Cs4Mn3Fe3As2O16 (space group P1)
functional: ML-r²SCAN+U
remark: without LO-TO splitting
top optical phonon: 847 cm-1

Cr<sub>4</sub>K<sub>2</sub>Te<sub>13</sub> (space group P6<sub>3</sub>), (11-20) face
functional: an ML model of the study of adsorption in HSE06 (starting from r²SCAN's structures)
adsorption energy of H by HSE06: 0.15 eV

Ni<sub>6</sub>CoN (space group R-3)
functional: ML-r2SCAN
energy of formation: 0.07 eV/atom

VK<sub>4</sub>Te<sub>4</sub> (space group P4<sub>2</sub>/nmc)
functional: ML-r²SCAN+rVV10
predicted band gap: 0.37 eV

Ti3Ta2MoB4 (space group Amm2), (122) surface
functional: an ML model of the study of adsorption in HSE06 (starting from r²SCAN's structures)
adsorption energy of CO by HSE06: -2.97 eV

junction between Hg<sub>0.125</sub>Mg<sub>0.875</sub>S and GaP on In<sub>0.625</sub>Ga<sub>0.375</sub>P(001)
functional: ML-HSE06 + SOC
remark: this method failed a lab check
hole barrier from the first layer into the second: -1.71 eV

C2/c Cu6Sn5(100) on Fd-3m La2Sc2O7(110)
functional: ML-r²SCAN+rVV10 with HSE06 band edges
remark: this method failed a lab check
electron barrier: 0.90 eV

zinc monoselenide (space group P6<sub>2</sub>22), (10-12) face
functional: ML-r²SCAN+rVV10
ionization energy: 5.89 eV

Sc12RhZn3 (space group P4/mmm)
functional: ML-r2SCAN
predicted band gap: 0.00 eV

SnAu<sub>6</sub>Mn (space group C2/m)
functional: ML-r2SCAN
energy of formation: -0.09 eV/atom

V<sub>6</sub>Cu<sub>9</sub>B<sub>6</sub>Pb<sub>4</sub>O<sub>30</sub> (space group Pmn2<sub>1</sub>)
functional: ML-r²SCAN+U
bulk modulus: 115 GPa

TiSiTe<sub>3</sub> (space group R-3), Sb at the Te position
functional: ML-r²SCAN+rVV10 with HSE06 band edges
remark: further charges may be stable
transition level above valence band (+1/0): 0.14 eV

RuO<sub>2</sub> on an O-terminated diamond(001) substrate
functional: ML-r²SCAN with HSE06 band edges
remark: this method failed a lab check
electron barrier: 3.13 eV

HfN on an AlGaN<sub>2</sub>(0001) substrate
functional: ML-r²SCAN with HSE06 band edges
remark: this method failed a lab check
electron barrier: 1.59 eV

junction between In<sub>0.3125</sub>Ga<sub>0.6875</sub>As<sub>0.375</sub>Sb<sub>0.625</sub> and Al<sub>0.625</sub>Ga<sub>0.375</sub>As<sub>0.6875</sub>Sb<sub>0.3125</sub> on GaSb(001)
functional: ML-HSE06 + SOC
remark: this method failed a lab check
electron barrier from the first layer into the second: 0.48 eV

Al<sub>5</sub>C<sub>3</sub>N (space group P6<sub>3</sub>mc)
functional: ML-r2SCAN
remark: without LO-TO splitting
top optical phonon: 881 cm-1